Surrogate-model predictions for materials that may not exist (not simulated directly).

Q: What does ML-r²SCAN give for CsVSe2 in I4/m?
A: The static relative permittivity is 9.4.

Q: What does ML-r2SCAN and HSE06 give for AgZn2InTe4 in I-4, tetragonal?
A: The static relative permittivity is 10.6.